Neural-network predictions for possibly hypothetical materials (not first-principles results).

We ran ML-r2SCAN+rVV10 on a-Ge0.66Si0.25Hf0.09O2 (remark: a learned potential made the glass) and found that its formation energy is -2.19 eV/atom.

We ran ML-r2SCAN on a learned potential's paths on Cu_i diffusion in MoCu2 (P6_3/mmc) (path: the easiest) and found that its migration barrier is 0.22 eV.